Machine-learning estimates, not calculations

Fluorine on the nitrogen site paired with a tin atom occupying a gallium site in wurtzite GaN was studied in estimated HSE06, where its neutral-state association energy equals 1.11 eV.

The 1NN complex of Cu substituting for Hf with one F atom in an interstitial position in monoclinic HfO2 in P21/c was studied in surrogate HSE06, where its stabilization energy of the pair in Cu_Hf(-1) + F_i(0) → Cu_Hf–F_i(-1) equals 1.36 eV.

Mg on the Si sublattice with the Be_C substitutional defect as its nearest neighbour in 4H-SiC was studied in estimated HSE06, where its binding energy (attraction positive) for Be_C(+1) + Mg_Si(0) → Be_C–Mg_Si(+1) equals 2.08 eV.

A complex of a single Ba atom replacing Zr and the K interstitial at nearest-neighbour separation in monoclinic ZrO2 was studied in ML-predicted HSE06, where its binding energy (positive if they attract) (between neutral defects) equals 3.96 eV.

Within ML-estimated HSE06, one C atom in an interstitial position immediately neighbouring the F interstitial in cubic diamond (C) is found to have a binding energy (positive if they attract) (C_i(0) + F_i(-1) → C_i–F_i(-1)) of 1.61 eV.